# Estimates from a network trained on simulations for possibly hypothetical materials (not calculations)

crystal & symmetry & method & vibrational free energy at 600 K [meV per atom] \\
\hline
HgLi2S4 & #82 & ML-r²SCAN & -134 \\